Surrogate-model predictions

Formula; Method; Remark; Work of separation [J/m²]
Fm-3m Na2O(110) on I-42m Cu2ZnGeS4(001); ML-r2SCAN+rVV10; -; 0.9
RuAl (100)/Mo2N (001); ML-r2SCAN+rVV10; -; 6
Ar (110)/MgSiN2 (010); ML-r2SCAN+rVV10; -; 0.2
Pd (111) in contact with CdF2 (110); ML-r2SCAN+rVV10; this method failed a lab check: a work of adhesion's change between two substrates; 1.1
NbP (001)/KAlF4 (001); ML-r2SCAN+rVV10; this method failed a lab check: work of separation; 0.2
Pm-3m ZrRu(110) on I41/amd Sn(100); ML-r2SCAN+rVV10; -; 2.6
PbSe (110)/BaBiO3 (010); ML-r2SCAN+rVV10; -; 0.8
Y2BiO2 (103)/NiGe (101); ML-r2SCAN+rVV10; -; 1.5